Properties predicted by machine learning for real and hypothetical materials (not first-principles results):

crystal & space group & theory & predicted bandgap energy [eV] \\
\hline
Hf$_{2}$CuAg$_{2}$Ge$_{2}$Au$_{4}$Se$_{4}$ & Fmm2 & ML-r²SCAN+rVV10 & 0.00 \\
Sn$_{3}$O$_{5}$ & C2/c & ML-r²SCAN+rVV10 & 1.30 \\